Estimates from a network trained on simulations for possibly hypothetical materials (not simulated directly)

Calculations on Ag1 Au1 Ti2 [P4mm] with ML-r²SCAN yield a formation energy of -0.3 eV per atom.
With ML-r²SCAN, we obtain for Sc1 Te2 Zr5 [I4/mcm] a formation energy of -0.6 eV per atom.